Surrogate-model predictions

cuprite (Cu2O), Cl atom at an interstitial site beside N at an O site / ML-HSE06 / neutral-state association energy 1.56 eV
4H-SiC, Cl_C substitutional defect in the first coordination shell of Cl at a site normally held by C / estimated HSE06 / charge-conserving binding energy for Cl_C(+3) + Cl_C(+3) → Cl_C–Cl_C(+6) -3.21 eV